Estimates, from a fitted model

Columns: ML-estimated bulk modulus [GPa]; ML-estimated Young modulus [GPa]
La2SnPd2 = 73, 76
Zn0.9Fe0.1Se = 62, 70
Be2H2O5Si = 70, 130
YScCO4 = 124, 119
Fe3P0.6S0.4 = 153, 168
WSi4 (P63/mmc) = 181, 338
Sn0.39Ge2.61N4 = 177, 253
Yb4Al1.6Cr0.4O9 (#14) = 160, 187
NiB2 = 241, 294
Fe3AgAs2Se8 = 37.9, 46.8
Fe2.01Zr0.4F1.99 = 96, 110
Sr2MgSi2S7 = 47.4, 57
NaY2BF10 = 62, 67
HfZr2Ge3 (P-3m1) = 130, 190
GdBiAu = 76, 87
Ba0.93Eu0.07TiO3 = 125, 192
Nb0.6Co0.4B = 279, 473
Er2Ti4N6C = 222, 369
ZrAu1.93Mo0.04 = 158, 131
dibromine pentoxide = 17.1, 28.3
Al0.7Mg0.3Ho = 61, 86
neodymium diantimonide = 59, 80
CeAgS2 = 66, 71
selenium hexafluoride = 6.9, 10.6
MnCoPd (#216) = 137, 164
H2Ti6S13 = 43.9, 61
In3Mo5 (#140) = 160, 195
Nb7Se12 = 68, 92
YSi6 = 93, 130
LiFeF3 = 75, 78
Te1.88Se0.12Ir = 103, 116
MgSnTe4 = 29.6, 39.5